All results below come from a machine-learned surrogate that estimates what the named method would give; none is a calculation or measurement. Some random noise has been added.

When Rh(111) in contact with WO3(010) across an interface containing Si at an areal density of 5.4 nm^-2 (remark: this method failed a lab check: a work of adhesion's change between two substrates) is treated with ML-estimated r2SCAN+rVV10, the work of separation (relaxed, with the impurity staying on whichever surface gives the lower energy) is 1.4 J/m^2.
Result for a Hf dopant on a Ti site adjacent to interstitial B in rutile titanium dioxide, ML-estimated DFT-HSE06 level, binding energy (positive if they attract) (between neutral defects): 0.7 eV.
Next is a single In atom replacing Ge at the interface of Ge(110) with an overlayer of CuAl2 (relaxed from COD 9012196) (remark: an idealized interface), where ML-estimated DFT-r2SCAN puts the interfacial segregation energy at -1.1 eV.
The entry for a Ni–Mo defect pair (Ni_i–Mo_i) in 2H-tungsten disulphide (P6_3/mmc) records the ML-estimated DFT-HSE06 binding energy E_b for neutral pair from neutral constituents (positive if bound) as 0.9 eV.
For an extra Ta atom between lattice sites at the Si(001) face beneath a layer of Sc3Si5 (remark: an idealized interface), the ML-estimated DFT-r2SCAN minimum segregation energy (interface minus semiconductor interior, at the most favourable site) is -1.6 eV.
With ML-estimated DFT-HSE06, the binding energy of the complex for neutral pair from neutral constituents (> 0 is attractive) for Re on Zr's site next to interstitial Fe in monoclinic ZrO2 (P21/c) is 4.11 eV.
As for the Ir(001)/β-gallia-type Al2O3(100) interface after the addition of 2/3 ML of C (remark: not checked against measurements), the interfacial work of separation (both surfaces relaxed, impurity retained by the one that binds it more strongly) with ML-estimated DFT-r2SCAN comes out at 0.04 J/m^2.
Going by ML-estimated r2SCAN+rVV10, the separation energy per unit area (after relaxation, impurity kept on the side that minimizes the energy) for a layer of Hf(0001) on a substrate of polar orthorhombic hafnia-type ZrO2(210) with 9.5 atoms of Cl per square nanometre sandwiched between them (remark: this method failed a lab check: a work of adhesion's change between two substrates) should be 0.5 J/m^2.
The table lists the ML-estimated DFT-HSE06 association energy (neutral defects, > 0 is attractive) for Al on Si's site next to Ge on Si's site in diamond cubic Si (Fd-3m) as 0.1 eV.
At the ML-estimated DFT-r2SCAN level, the relaxed film-substrate work of separation for the Ti(0001)/SnO2(110) junction incorporating a sheet density of 8.2e14 Mg atoms per cm² (remark: not checked against measurements) is 5.16 J/m^2.
In the ML-estimated DFT-HSE06 description of an interstitial Mo atom attached to the vacancy-centred C3V cluster in diamond cubic Si (Fd-3m, no. 227), the interstitial detachment energy (cost of moving the added interstitial far from the cluster, all species neutral) is about 3.66 eV.
